Surrogate-model predictions

{"formula": "tetragonal MgH2(100) covered by cubic ScN(100)", "xc": "surrogate r2SCAN+rVV10", "work of separation [J/m²]": 0.8}
{"formula": "monoclinic ZrS3(001) covered by cubic BP(110)", "xc": "surrogate r2SCAN+rVV10", "work of separation [J/m²]": 0.45}
{"formula": "Na(110) on top of Zr-terminated ZrB2(0001)", "xc": "surrogate r2SCAN+rVV10", "remark": "this method has passed no lab check, and failed one on pairs that react", "work of separation [J/m²]": 1.3}
{"formula": "cubic LaH2(111) covered by hexagonal Cd(0001)", "xc": "surrogate r2SCAN+rVV10", "work of separation [J/m²]": 1.22}
{"formula": "hexagonal C(0001) covered by hexagonal NbN(10-10)", "xc": "surrogate r2SCAN+rVV10", "work of separation [J/m²]": 0.5}
{"formula": "cubic TiIr3(111) covered by cubic LaCd(100)", "xc": "surrogate r2SCAN+rVV10", "work of separation [J/m²]": 3.52}
{"formula": "C49 ZrSi2(010) covered by A15 Nb3Au(100)", "xc": "surrogate r2SCAN+rVV10", "work of separation [J/m²]": 4.81}
{"formula": "rhombohedral HgIn(11-20) covered by hexagonal V2AlC(0001)", "xc": "surrogate r2SCAN+rVV10", "work of separation [J/m²]": 2.76}
{"formula": "perovskite YScO3(100) covered by α-SrTa2O6(100)", "xc": "surrogate r2SCAN+rVV10", "work of separation [J/m²]": 2.86}
{"formula": "cubic BaMoO3(110) covered by bcc Nb(110)", "xc": "surrogate r2SCAN+rVV10", "work of separation [J/m²]": 2.61}
{"formula": "P-3m1 Co2AlSi2(0001) on I4/mmm Pt2Si(112)", "xc": "surrogate r2SCAN+rVV10", "work of separation [J/m²]": 2.73}
{"formula": "L12 NbIr3(100) covered by bcc Cr(110)", "xc": "surrogate r2SCAN+rVV10", "work of separation [J/m²]": 5.42}